Approximate values from a learned model for possibly hypothetical materials

ML-r²SCAN, quasi-harmonic to first order run on MnZn2Ge [P31m, trigonal] finished: direction-averaged linear expansion coefficient αL(300 K) computed with the r2SCAN functional = 22 ×10⁻⁶ K⁻¹
ML-r²SCAN, quasi-harmonic to first order run on Sm3Te4 [I4/mcm, tetragonal] finished: direction-averaged linear expansion coefficient αL(300 K) computed with the r2SCAN functional = 14 ×10⁻⁶ K⁻¹
ML-r2SCAN run on SrLuGaB3Rh [Cm, monoclinic] finished: mean linear CTE at 300 K = 9 ×10⁻⁶ K⁻¹
ML-r²SCAN, quasi-harmonic to first order run on MnCo3P4 [Pm] finished: direction-averaged linear expansion coefficient αL(300 K) computed with the r2SCAN functional = 10 ×10⁻⁶ K⁻¹
ML-r²SCAN+rVV10, quasi-harmonic to first order run on CaGeTe2 [Pm] finished: direction-averaged linear expansion coefficient αL(300 K) computed with the r2SCAN functional = 12 ×10⁻⁶ K⁻¹
ML-r²SCAN, quasi-harmonic to first order run on Si2In2O4(O2) [Amm2, orthorhombic] finished: direction-averaged linear expansion coefficient αL(300 K) computed with the r2SCAN functional = 3 ×10⁻⁶ K⁻¹
ML-r²SCAN+rVV10, quasi-harmonic to first order run on stage-1 LiC6 finished: direction-averaged linear expansion coefficient αL(300 K) computed with the r2SCAN functional = 15 ×10⁻⁶ K⁻¹
ML-r²SCAN, quasi-harmonic to first order run on La4Bi2Te3Se7 [P21] finished: direction-averaged linear expansion coefficient αL(300 K) computed with the r2SCAN functional = 15 ×10⁻⁶ K⁻¹
ML-r²SCAN+rVV10, quasi-harmonic to first order run on BaSrCaCuSn6 [I4mm, tetragonal] finished: direction-averaged linear expansion coefficient αL(300 K) computed with the r2SCAN functional = 18 ×10⁻⁶ K⁻¹
ML-r2SCAN run on V5B6 [Cmmm] finished: mean linear CTE at 300 K = 5 ×10⁻⁶ K⁻¹
ML-r²SCAN, quasi-harmonic to first order run on La2Cr7N9 [R-3] finished: direction-averaged linear expansion coefficient αL(300 K) computed with the r2SCAN functional = 7 ×10⁻⁶ K⁻¹
ML-r²SCAN, quasi-harmonic to first order run on Ni2CrTe [P-6m2] finished: direction-averaged linear expansion coefficient αL(300 K) computed with the r2SCAN functional = 16 ×10⁻⁶ K⁻¹